GaAs/AlSb heterojunction on a (001) GaAs substrate
functional: ML-HSE06 + SOC
remark: this method failed a lab check
Ec(second layer) - Ec(first layer): -0.01 eV

Al0.3125Ga0.6875N/In0.125Al0.875N heterojunction on a (0001) ZnO substrate
functional: ML-HSE06 + SOC
remark: this method failed a lab check
Ec(second layer) - Ec(first layer): 0.33 eV

Cd0.75Mg0.25S/InAs0.4375P0.5625 heterojunction on a (001) InP substrate
functional: ML-HSE06 + SOC
remark: this method failed a lab check
Ec(second layer) - Ec(first layer): -0.25 eV

In0.25Al0.375Ga0.375As/Al0.125Ga0.875As0.8125Sb0.1875 heterojunction on a (110) InP substrate
functional: ML-HSE06 + SOC
remark: this method failed a lab check
Ec(second layer) - Ec(first layer): -0.11 eV

In0.4375Ga0.5625As0.0625P0.9375/Al0.25Ga0.75As heterojunction on a (001) GaAs substrate
functional: ML-HSE06 + SOC
remark: this method failed a lab check
Ec(second layer) - Ec(first layer): 0.02 eV

In0.0625Al0.4375Ga0.5P/GaAs0.8125P0.1875 heterojunction on a (001) AlAs0.75P0.25 substrate
functional: ML-HSE06 + SOC
remark: this method failed a lab check
Ec(second layer) - Ec(first layer): 0.19 eV

In0.1875Ga0.8125As0.3125Sb0.6875/AlAs0.9375Sb0.0625 heterojunction on a (001) InP substrate
functional: ML-HSE06 + SOC
remark: this method failed a lab check
Ec(second layer) - Ec(first layer): 0.10 eV

Si0.21875Ge0.78125/Si0.96875Sn0.03125 heterojunction on a (001) Si0.75Ge0.25 substrate
functional: ML-HSE06 + SOC
remark: this method failed a lab check
Ec(second layer) - Ec(first layer): -0.38 eV

Si0.9375Ge0.0625/GaAs0.375P0.625 heterojunction on a (001) Si0.75Ge0.25 substrate
functional: ML-HSE06 + SOC
remark: this method failed a lab check
Ec(second layer) - Ec(first layer): 0.59 eV

In0.75Ga0.25As/In0.125Al0.875As heterojunction on a (001) AlSb substrate
functional: ML-HSE06 + SOC
remark: this method failed a lab check
Ec(second layer) - Ec(first layer): 0.87 eV

Al0.8125Ga0.1875As0.4375Sb0.5625/In0.125Al0.875As0.6875Sb0.3125 on In0.6875Ga0.3125P(001)
functional: ML-HSE06 + SOC
remark: this method failed a lab check
Ec(second layer) - Ec(first layer): -0.05 eV

Zn0.0625Mg0.9375S/InAs0.125P0.875 heterojunction on a (110) Ge substrate
functional: ML-HSE06 + SOC
remark: this method failed a lab check
Ec(second layer) - Ec(first layer): -0.77 eV

Hg0.5Zn0.5S/Al0.75Ga0.25As0.8125P0.1875 heterojunction on a (001) GaP substrate
functional: ML-HSE06 + SOC
remark: this method failed a lab check
Ec(second layer) - Ec(first layer): 0.72 eV

GaAs0.5625P0.4375/In0.375Al0.625P heterojunction on a (001) GaAs substrate
functional: ML-HSE06 + SOC
remark: this method failed a lab check
Ec(second layer) - Ec(first layer): -0.21 eV

Zn0.125Cd0.875Se/In0.5Al0.5As on Zn0.25Cd0.75Se(001)
functional: ML-HSE06 + SOC
remark: this method failed a lab check
Ec(second layer) - Ec(first layer): 0.48 eV

In0.125Al0.6875Ga0.1875As/GaAs0.75P0.25 heterojunction on a (001) GaAs substrate
functional: ML-HSE06 + SOC
remark: this method failed a lab check
Ec(second layer) - Ec(first layer): -0.09 eV

Hg0.4375Cd0.5625Te/MgTe heterojunction on a (001) InP substrate
functional: ML-HSE06 + SOC
remark: this method failed a lab check
Ec(second layer) - Ec(first layer): 1.11 eV

Zn0.1875Mg0.8125Se/Al0.3125Ga0.6875As0.5625P0.4375 on GaAs(110)
functional: ML-HSE06 + SOC
remark: this method failed a lab check
Ec(second layer) - Ec(first layer): 0.05 eV

Al0.375Ga0.625As0.375P0.625/In0.1875Al0.8125P heterojunction on a (001) GaAs substrate
functional: ML-HSE06 + SOC
remark: this method failed a lab check
Ec(second layer) - Ec(first layer): -0.26 eV

InP/Al0.0625Ga0.9375Sb on InAs0.625P0.375(001)
functional: ML-HSE06 + SOC
remark: this method failed a lab check
Ec(second layer) - Ec(first layer): 0.56 eV

In0.375Al0.625As0.375P0.625/GaAs0.75P0.25 heterojunction on a (001) GaAs substrate
functional: ML-HSE06 + SOC
remark: this method failed a lab check
Ec(second layer) - Ec(first layer): -0.02 eV

In0.8125Ga0.1875As/In0.4375Al0.1875Ga0.375As heterojunction on a (001) In0.375Ga0.625As substrate
functional: ML-HSE06 + SOC
remark: this method failed a lab check
Ec(second layer) - Ec(first layer): 0.36 eV

Al0.25Ga0.75As/In0.9375Ga0.0625P on GaAs(001)
functional: ML-HSE06 + SOC
remark: this method failed a lab check
Ec(second layer) - Ec(first layer): -0.34 eV

AlAs/In0.1875Al0.8125As0.75Sb0.25 heterojunction on a (110) In0.0625Ga0.9375Sb substrate
functional: ML-HSE06 + SOC
remark: this method failed a lab check
Ec(second layer) - Ec(first layer): 0.18 eV